Estimates, from a fitted model

For each compound: ML-estimated band gap [electronvolts]; ML-estimated maximum zone-centre phonon frequency [cm-1]; ML-estimated mean atomic volume [Å³]; ML-estimated volume modulus [GPa]; ML-estimated coefficient of thermal conductivity [W/m·K]
EuNdTeSeO: 0.95 345 24.1 64 1.47
Cd4MnS5: 2.64 312 24.1 59 3.92
Sr2MgAs2: 1.57 266 28.5 42.4 1.47
Al0.02Ga0.98As: 1.45 314 22.7 74 20.8
Sr2ZnSn2(SO)2: 1.67 550 20.7 54 2.40
LiLaS2: 3.08 337 21.9 54 1.84
Rb2MnAs5O15: 3.02 974 14.85 51 2.64
CdO0.2Te0.8: 1.07 350 29.1 46.4 1.36
KSmCdSe3: 2.43 204 29.1 28.6 1.13
LiGa0.69In0.31Te2: 1.82 350 29.9 30.0 2.53
Ag6PSe5Br: 1.51 378 23.2 41.4 0.225
Li2CaSnS4: 2.99 406 21.2 38.8 2.35
Ga0.2In0.8Se: 1.38 255 27.2 31.4 2.57
Be0.6Hg0.4Se: 1.90 559 20.9 69 1.18
Cs0.8Na0.2W4O8: 0.53 796 13.07 137 3.85
EuI3: 1.71 144 39.8 17.0 0.95
Co2S3O12: 2.74 1286 12.23 50 3.92
MgHg0.5Zn1.5Te3: 1.84 280 30.3 43.0 1.22
La5P2S9Cl3: 3.15 476 24.5 49.8 1.23
Rb3CdCl5: 5.27 237 31.8 16.1 0.88
CsZrTlS3: 1.87 354 28.8 27.9 0.60
Ga2Te2S: 1.53 366 28.0 38.5 1.76
AlCo0.05Fe0.95O3: 2.31 747 9.68 208 9.3
AgZn0.5Mg1.5AlSe4: 2.78 380 24.5 55 0.85